# Neural-network predictions (not calculations)

Formula & Symmetry & Case & Theory & Result \\
\hline
RaNi$_{2}$Sb$_{2}$ & I4/mmm, no. 139 & (103) slab & ML-DFT (r2SCAN) & r²SCAN ΔE$_{ads}$(H) 0.13 eV \\
Ag$_{5}$SbSe$_{4}$ & Immm, no. 71 & (103) slab & an ML model of the study of adsorption in HSE06+D4 (starting from r2SCAN+rVV10's structures) & CO adsorption energy (HSE06+D4) -0.34 eV \\
K2ZrTe3 & P21/m & (100) surface & ML-DFT (r2SCAN) & r²SCAN adsorption energy of CO -0.36 eV \\
GeBi6B & R-3m & (0001) surface & an ML model of the study of adsorption in HSE06 (starting from r2SCAN's structures) & hydrogen adsorption energy calculated with the HSE06 hybrid functional 0.27 eV \\
Ni2V2O7 & C2/m & (110) surface & ML-DFT (r2SCAN) & r²SCAN adsorption energy of CO -0.47 eV \\
Ge$_{3}$Te$_{4}$ & P$\bar{1}$, no. 2 & (01$\bar{1}$) slab & ML-RPBE & hydrogen adsorption energy calculated with the RPBE functional 0.41 eV \\
Hf$_{4}$N$_{3}$ & Cmmm, no. 65 & (201) slab & ML-RPBE & nitrogen adsorption energy calculated with the RPBE functional -2.96 eV \\
CoTaC2 & R-3m & (10-14) surface & ML-DFT (r2SCAN) & r²SCAN adsorption energy of OOH 3.09 eV \\
Nb$_{5}$W$_{3}$ & R3m, no. 160 & (0001) slab & an ML model of the study of adsorption in HSE06+D4 (starting from r2SCAN's structures) & ΔE_O* (HSE06+D4) -2.37 eV \\
YCoGa$_{3}$ & Pm$\bar{3}$m, no. 221 & (110) slab & ML-RPBE & E$_{ads}$ of CO (RPBE) -1.46 eV \\
Zn$_{4}$Re$_{6}$O$_{19}$ & I23, no. 197 & (110) slab & ML-RPBE & hydrogen adsorption energy calculated with the RPBE functional -0.70 eV \\
Hf$_{3}$Mn$_{2}$Co$_{5}$B$_{13}$ & F222, no. 22 & (031) slab & ML-RPBE & oxygen adsorption energy calculated with the RPBE functional -1.24 eV \\